Crystal & Space group & Theory & Result \\
\hline
Ag2CdSiSe4 & Pmn21 & ML-DFT-r2SCAN & average linear thermal expansivity at T = 300 K 7 ×10⁻⁶ K⁻¹ \\
IrCo4Fe & P4/mmm & ML-r2SCAN, quasi-harmonic to first order & mean linear thermal expansion coefficient at 300 K from r2SCAN 8 ×10⁻⁶ K⁻¹ \\
strontium nickel niobate & P-3m1 & ML-r2SCAN+U & average linear thermal expansivity at T = 300 K 10 ×10⁻⁶ K⁻¹ \\
CdRbClF2 & P4mm & ML-r2SCAN, quasi-harmonic to first order & mean linear thermal expansion coefficient at 300 K from r2SCAN 23 ×10⁻⁶ K⁻¹ \\